Machine-learning estimates, not calculations

crystal & symmetry & case & theory & remark & result \\
\hline
3C-SiC & F-43m & Li on C's site next to Sb on C's site & ML-estimated HSE06 & shallow levels aren't counted & transition level above valence band (+2/+1) 0.66 eV \\
alpha-quartz silica & P3$_2$21 & H-vacancy pair (H$_{i}$–V$_{Si}$) & ML-estimated HSE06 & shallow levels aren't counted & transition level above valence band (-1/-2) 4.89 eV \\
monoclinic gallium oxide & - & O-N pair (O$_{i}$–N$_{O}$) & ML-predicted HSE06 & shallow levels aren't counted & transition level above valence band (+2/+1) 1.83 eV \\
MgO & Fm-3m & Na on Mg's site next to interstitial C & ML-estimated HSE06 & shallow levels aren't counted & transition level above valence band (-1/-2) 5.21 eV \\
monoclinic ZrO2 & P21/c & Cd on Zr's site next to Ti on Zr's site & surrogate HSE06 & shallow levels aren't counted & transition level above valence band (0/-1) 1.19 eV \\
rutile TiO2 & P42/mnm & As on Ti's site next to B on Ti's site & ML-estimated HSE06 & shallow levels aren't counted & transition level above valence band (+1/0) 0.49 eV \\
rutile germanium dioxide & - & Ti-O pair (TiGe–OGe) & estimated HSE06 & shallow levels aren't counted & transition level above valence band (-1/-2) 3.26 eV \\
HZO (HfZrO$_4$) & Pc & vacancy-Br pair (VHf–BrO), ordered alloy & surrogate HSE06 & shallow levels aren't counted & transition level above valence band (-1/-3) 2.18 eV \\
alpha-alumina & - & Cl-N pair (Cl$_{i}$–N$_{O}$) & ML-HSE06 & shallow levels aren't counted & transition level above valence band (0/-1) 4.6 eV \\
zinc-blende ZnS & F$\bar{4}$3m & O-Hf pair (O$_{i}$–Hf$_{Zn}$) & estimated HSE06 & shallow levels aren't counted & transition level above valence band (0/-1) 3.29 eV \\
cubic yttrium oxide & - & O-Be pair (O$_{i}$–Be$_{Y}$) & ML-predicted HSE06 & shallow levels aren't counted & transition level above valence band (0/-1) 1.64 eV \\
monoclinic hafnium oxide & P2$_1$/c & Ni-Cu pair (Ni$_{i}$–Cu$_{i}$) & ML-estimated HSE06 & shallow levels aren't counted & transition level above valence band (-1/-2) 5.5 eV \\
zinc-blende GeSi & - & Pt-Ga pair (PtGe–GaSi), ordered alloy & surrogate HSE06 & shallow levels aren't counted & transition level above valence band (0/-1) 0.44 eV \\
cubic scandium oxide & Ia$\bar{3}$ & Li-Fe pair (Li$_{i}$–Fe$_{i}$) & ML-predicted HSE06 & shallow levels aren't counted & transition level above valence band (+1/-1) 5.29 eV \\
cubic zinc telluride & - & Ni-C pair (NiZn–CZn) & ML-estimated HSE06 & shallow levels aren't counted & transition level above valence band (+2/+1) 0.68 eV \\
2H-molybdenum disulfide & P6$_3$/mmc & Y-Cl pair (YMo–ClS) & surrogate HSE06 & shallow levels aren't counted & transition level above valence band (0/-1) 0.25 eV \\
diamond-cubic Ge & Fd-3m & Sn on Ge's site next to Zn on Ge's site & ML-estimated HSE06 & shallow levels aren't counted & transition level above valence band (-1/-2) 0.18 eV \\
CuAu-I ordered InGaAs2 & P-4m2 & F on As's site next to Ta on In's site, an ordered alloy & estimated HSE06 & shallow levels aren't counted & transition level above valence band (+2/+1) 0.45 eV \\
zinc-blende gallium arsenide & - & Cr-C pair (Cr$_{i}$–C$_{As}$) & ML-HSE06 & shallow levels aren't counted & transition level above valence band (0/-1) 1.34 eV \\
wurtzite aluminum nitride & - & Mn-Cl pair (MnAl–ClN) & estimated HSE06 & shallow levels aren't counted & transition level above valence band (+1/0) 4.99 eV \\
bixbyite indium oxide & - & Co-Ti pair (Co$_{i}$–Ti$_{In}$) & ML-predicted HSE06 & shallow levels aren't counted & transition level above valence band (+4/+3) 0.55 eV \\
cuprite cuprous oxide & - & Be-La pair (Be$_{i}$–La$_{Cu}$) & ML-predicted HSE06 & shallow levels aren't counted & transition level above valence band (+3/+2) 0.12 eV \\
wurtzite zinc oxide & - & Zn-C pair (Zn$_{i}$–C$_{Zn}$) & ML-HSE06 & shallow levels aren't counted & transition level above valence band (+4/+2) 0.88 eV \\
IGZO (InGaZnO$_4$) & P2/m & Mn-Mg pair (MnZn–MgZn), ordered alloy & ML-HSE06 & shallow levels aren't counted & transition level above valence band (+3/+2) 0.02 eV \\
tetragonal strontium titanate & I4/mcm & Sc-Mg pair (ScTi–MgSr) & ML-HSE06 & shallow levels aren't counted & transition level above valence band (0/-1) 0.48 eV \\
2H-tungsten diselenide & - & Ti-Cu pair (TiW–CuW) & ML-predicted HSE06 & shallow levels aren't counted & transition level above valence band (0/-1) 0.2 eV \\
C & Fd-3m & Al on C's site next to interstitial Fe & surrogate HSE06 & shallow levels aren't counted & transition level above valence band (+1/0) 2.08 eV \\
boron nitride (BN) & F$\bar{4}$3m & Cl-B pair (ClN–BN) & surrogate HSE06 & shallow levels aren't counted & transition level above valence band (+1/0) 2.56 eV \\
rhombohedral lanthanum aluminate & - & Al-Ca pair (Al$_{i}$–Ca$_{La}$) & ML-estimated HSE06 & shallow levels aren't counted & transition level above valence band (+2/0) 4.73 eV \\
hexagonal lanthanum oxide & - & S-C pair (SO–CO) & ML-predicted HSE06 & shallow levels aren't counted & transition level above valence band (+6/+4) 2.6 eV \\
diamond cubic Si & Fd-3m & interstitial Cu next to interstitial Li & ML-predicted HSE06 & shallow levels aren't counted & transition level above valence band (+2/+1) 0.6 eV \\
wurtzite gallium nitride & P6$_3$mc & Fe-Ta pair (Fe$_{i}$–Ta$_{Ga}$) & ML-predicted HSE06 & shallow levels aren't counted & transition level above valence band (+1/0) 2.88 eV \\